cubic YP3C (Pm-3m) was studied in ML-r²SCAN, where its room-temperature resistivity equals 36.1 μΩ cm. Within ML-r2SCAN+rVV10, monoclinic Sr-In-Ga compound Sr3In3Ga(1 0 0) surface (C2/m) is found to have a work function Φ of 2.92 eV. Within ML-r2SCAN+rVV10 with HSE06 band edges, R3m BaTiO3(11-20) on Pnma P2O5(100) is found to have a valence-band offset (BaTiO3 minus P2O5) of 1.90 eV. Within ML-r2SCAN+rVV10, the point defect Va(S)^× in orthorhombic strontium aluminum sulfide (Sr2Al2S5) (Pnma) (S-rich growth conditions) is found to have an E_f of 3.63 eV. Within ML-r2SCAN with HSE06 band edges, the point defect O(As) in monoclinic ordered MgSiAs0.5P1.5 (C2) (growth conditions giving the lowest defect formation energy) (remark: further charges may be stable) is found to have a defect formation enthalpy with the Fermi energy at midgap of 2.31 eV. the α-Ga2O3(0001)–Ti4P3 interface was studied in ML-r2SCAN with HSE06 band edges (remark: this method failed a lab check), where its n-type Schottky barrier equals 0.18 eV. monoclinic calcium gold antimonide (CaAu2Sb2) (P21/m) was studied in ML-HSE, where its predicted E_gap equals 0.00 eV. Within ML-r2SCAN+rVV10, monoclinic rubidium francium bismuth chloride (RbFrBiCl5) (C2/c) is found to have a predicted E_gap of 3.69 eV. Within ML-r²SCAN, tetragonal ordered Hf0.25Zr0.75Fe (P4/mmm) is found to have a mean linear CTE at 300 K of 8.1 ×10⁻⁶ K⁻¹. Within ML-HSE, trigonal strontium gallium zirconium oxide (Sr3Ga2ZrO8) (P-3m1) is found to have a predicted E_gap of 5.10 eV. Within ML-r2SCAN with HSE06 band edges, the GaAs(110)–RhGe interface (remark: this method failed a lab check) is found to have an n-type Schottky barrier of 0.69 eV. N on Zn's site in Zn2GeSiP4 (I-4) was studied in ML-r2SCAN with HSE06 band edges (remark: further charges may be stable), where its (+/0) level relative to the valence band maximum equals 0.70 eV. tetragonal Mn-Ir compound MnIr3(1 0 0) surface (I4/mmm) was studied in ML-r²SCAN, where its work function Φ equals 4.89 eV. amorphous Zn0.68Al0.26Sn0.06O1.19 was studied in ML-r²SCAN (remark: a learned potential made the glass), where its static dielectric constant ε_0 equals 11.4. Within ML-r2SCAN+rVV10 with HSE06 band edges, the AlAs(100)/cubic C(100) heterojunction is found to have a valence-band offset (AlAs minus C) of 0.06 eV. The point defect Va(N)^× in tetragonal CaBeBCN (P4/mbm) (N-rich growth conditions) was studied in ML-r²SCAN, where its E_f equals 4.86 eV. Within ML-r2SCAN+rVV10 with HSE06 band edges, CdF2(110) (fluorite type) covered by Cu(111) is found to have an n-type Schottky barrier of 0.92 eV. The point defect Va(Rh)^× in orthorhombic Ca-Rh-Ag compound CaRh2Ag10 (Fmmm) (Rh-rich growth conditions) was studied in ML-r²SCAN, where its E_f equals 0.60 eV. Within ML-r2SCAN with hybrid band edges, amorphous La2O3 on InGaAs2 (remark: a learned potential made the glass; this method failed a lab check) is found to have a conduction-band offset ΔE_c (barrier for electrons) of 2.70 eV. amorphous Si0.74Ta0.2Sc0.06O2.07 was studied in ML-r²SCAN (remark: a learned potential made the glass), where its form. energy equals -2.96 eV/atom. Within ML-r²SCAN, KLiF5 (P63) is found to have a formation enthalpy of -1.79 eV/atom. Within ML-r2SCAN+rVV10, amorphous La0.4Ti0.35Ba0.25O1.55 (remark: a learned potential made the glass) is found to have an energy of formation from the elements of -3.51 eV/atom. the 3C-SiC(100)–Ni2In3 interface was studied in ML-r²SCAN, where its specific interface energy γ_i equals 1.81 J/m^2. Within ML-r²SCAN, SrSmF6 (C2/m) is found to have a CBM effective mass of 12.3 m_e. amorphous Si0.14Sb0.13Te0.73 was studied in ML-r2SCAN+rVV10 (remark: a learned potential made the glass), where its ρ equals 5.22 g/cc. orthorhombic Ba2PO3N (Pnma) was studied in ML-HSE, where its predicted E_gap equals 5.02 eV. the Sr0.5Ca0.5SnO3/SrGeO3 heterojunction grown on KTa0.75Nb0.25O3(001) was studied in an ML model of a dielectric-dependent hybrid with spin–orbit coupling (remark: this method failed a lab check), where its valence-band offset (Sr0.5Ca0.5SnO3 minus SrGeO3) equals -0.88 eV. Within ML-r²SCAN, Al3Ni15As2 (P4/mmm) is found to have a free-carrier plasma frequency of 2.24 eV. Within ML-r²SCAN, the point defect Va(Bi)^× in cubic Pt-Bi compound Pt3Bi (Pm-3m) (Bi-rich growth conditions) is found to have an E_f of -0.06 eV. Within ML-r²SCAN, monoclinic gadolinium tin oxide (Gd8Sn3O8) (C2/m) is found to have a room-temperature resistivity of 55 μΩ cm. Within ML-r²SCAN, tetragonal magnesium aluminum phosphide (Mg3Al2P4) (P-42m) is found to have a bulk modulus B_0 of 70 GPa. Within ML-r2SCAN+U, monoclinic Ni2S3O8 (C2/c) is found to have a CBM effective mass of 11.5 m_e.